Machine-learning estimates for known or invented materials.

1. La2Ni4As3P (P-4m2): ML-r²SCAN real dielectric function ε1(633 nm) 3.2
2. Ca₃Sc₃Cu₃Ag₂ (P3̄m1): ML-r²SCAN real dielectric function ε1(633 nm) -6.4
3. GdDy₄Ti₃B₄ (P6/mmm): ML-r²SCAN real dielectric function ε1(633 nm) 2.6
4. BaZr₇Ni₂GeAs₅ (I4mm): ML-r²SCAN real dielectric function ε1(633 nm) 4.6
5. PrPtAl (P6̄2m): ML-r²SCAN real dielectric function ε1(633 nm) 0.8
6. Mg8Zn2In6FeRh3 (Pmc21): ML-r²SCAN real dielectric function ε1(633 nm) -9.7
7. In₇Cu₄GePd₃Rh (F4̄3m): ML-r²SCAN real dielectric function ε1(633 nm) -11.3
8. Mg₄Ir₂B₃ (C2/m): ML-r²SCAN real dielectric function ε1(633 nm) 2.1
9. Zn3F2Sn2 (C2/m): ML-r²SCAN real dielectric function ε1(633 nm) -4.4
10. Mg2Au4C (I41/amd): ML-r²SCAN real dielectric function ε1(633 nm) -7.9
11. Ca₃Zn₂Ag₁₀Au₁₂ (P1): ML-r²SCAN real dielectric function ε1(633 nm) -15.4
12. Ce₄GaP (P4/mcc): ML-r²SCAN real dielectric function ε1(633 nm) -5.3
13. Sc8Ni3PSe4 (R-3m): ML-r²SCAN real dielectric function ε1(633 nm) 6.3
14. Y₂Mn₂GeSi (P6₃/mcm): ML-r²SCAN real dielectric function ε1(633 nm) 2.4
15. Hf₂Fe₆Si (I4/mmm): ML-r²SCAN real dielectric function ε1(633 nm) -1.5
16. Y₈Se (P6̄2m): ML-r²SCAN real dielectric function ε1(633 nm) 1.0
17. Ir2OV (C2/c): ML-r²SCAN real dielectric function ε1(633 nm) 2.0
18. CoH2Se2 (C2/m): ML-r2SCAN+rVV10 real dielectric function ε1(633 nm) 4.5
19. Ti₉Si₂GeC₃N₃ (Amm2): ML-r²SCAN real dielectric function ε1(633 nm) 0.7
20. Ba2Sc6Ir2Pt4S (I4/mmm): ML-r²SCAN real dielectric function ε1(633 nm) 0.4
21. La₁₈Ti₆As₅PSe₆ (I4mm): ML-r2SCAN+rVV10 real dielectric function ε1(633 nm) 0.2
22. Ho₄NiGa₁₂ (Im3̄m): ML-r²SCAN real dielectric function ε1(633 nm) -6.4
23. DyTaMn (I4mm): ML-r²SCAN real dielectric function ε1(633 nm) 2.0
24. La2Zn4InAu3 (C2/m): ML-r²SCAN real dielectric function ε1(633 nm) -7.3
25. LaGeNbSe5 (P4/nmm): ML-r2SCAN+rVV10 real dielectric function ε1(633 nm) 8.1
26. ZrCuSi (Cmcm): ML-r²SCAN real dielectric function ε1(633 nm) 6.9
27. BaCaZn₂Cu₂ (Immm): ML-r²SCAN real dielectric function ε1(633 nm) -12.2
28. CaLa₃Cu (Pm3̄m): ML-r²SCAN real dielectric function ε1(633 nm) -10.9
29. K₂AtRhO₆ (P4̄3m): ML-r²SCAN real dielectric function ε1(633 nm) 1.6
30. ZrNi₂ (Pnma): ML-r²SCAN real dielectric function ε1(633 nm) 0.2
31. Al₆Cr₃Ag₄Hg₃ (P4̄m2): ML-r²SCAN real dielectric function ε1(633 nm) -5.8
32. Ti₄Ni₂Al₅ (P2/m): ML-r²SCAN real dielectric function ε1(633 nm) -0.3